Machine-learning estimates, not calculations

Calculations on Pmmn Cu3Al(100) on P2/c InNbO4(110) with ML-predicted r²SCAN+rVV10 (remark: this method failed a lab check: work of separation) yield a W$_{sep}$ of 1.38 J/m^2. Calculations on P3121 IrGe4(10-11) on Fm-3m KCl(100) with ML-predicted r²SCAN+rVV10 (remark: this method failed a lab check: work of separation) yield a W$_{sep}$ of 0.32 J/m^2. Calculations on AlB2-type YbSi$_2$(11$\bar{2}$0)/monoclinic Pt$_6$Si$_5$(001) with ML-predicted r²SCAN+rVV10 yield a W$_{sep}$ of 2.44 J/m^2. Calculations on P-421c Pd4S(001) on Pm-3m Cu3Au(110) with ML-predicted r²SCAN+rVV10 yield a W$_{sep}$ of 3.57 J/m^2. With ML-predicted r²SCAN+rVV10, we obtain for R-3m CuInO2(01-12) on Fm-3m ScN(100) a W$_{sep}$ of 1.96 J/m^2. Calculations on orthorhombic Ni$_3$B(010)/rhombohedral Ti$_2$O$_3$(0001) with ML-predicted r²SCAN+rVV10 yield a W$_{sep}$ of 3.47 J/m^2. Calculations on antiperovskite Ti$_3$InN(100)/SiC(110) [F$\bar{4}$3m] with ML-predicted r²SCAN+rVV10 (remark: this method failed a lab check: work of separation) yield a W$_{sep}$ of 3.89 J/m^2. With ML-predicted r²SCAN+rVV10, we obtain for cubic Cs$_2$GeF$_6$(111)/enargite Cu$_3$AsS$_4$(010) a W$_{sep}$ of 0.17 J/m^2. Calculations on tetragonal CuAl$_2$(110)/ε-GaSe(0001) with ML-predicted r²SCAN+rVV10 (remark: this method failed a lab check: work of separation) yield a W$_{sep}$ of 0.36 J/m^2. With ML-predicted r²SCAN+rVV10, we obtain for Sr(111) on LaAlO3(11−20) (rhombohedral perovskite structure) (remark: this method failed a lab check: a work of adhesion's change between two substrates) a W$_{sep}$ of 0.92 J/m^2. With ML-predicted r²SCAN+rVV10, we obtain for orthorhombic Nb$_2$B$_3$(010)/cubic PtSn$_2$(110) a W$_{sep}$ of 2.78 J/m^2. With ML-predicted r²SCAN+rVV10, we obtain for C2/m Zn2V2O7(111) on P-3m1 ZrS2(0001) a W$_{sep}$ of 0.22 J/m^2. With ML-predicted r²SCAN+rVV10, we obtain for orthorhombic VB(010)/cubic CoSi(100) a W$_{sep}$ of 4.9 J/m^2. Calculations on L12 VIr$_3$(111)/bcc Ta(110) with ML-predicted r²SCAN+rVV10 yield a W$_{sep}$ of 5.86 J/m^2. With ML-predicted r²SCAN+rVV10, we obtain for a Pd(111) coating on ilmenite-structured ZnTiO$_3$(10$\bar{1}$4) (remark: this method failed a lab check: a work of adhesion's change between two substrates) a W$_{sep}$ of 1.22 J/m^2. Calculations on monoclinic ZrTe$_3$(10$\bar{1}$)/hexagonal Ru(0001) with ML-predicted r²SCAN+rVV10 yield a W$_{sep}$ of 2.25 J/m^2.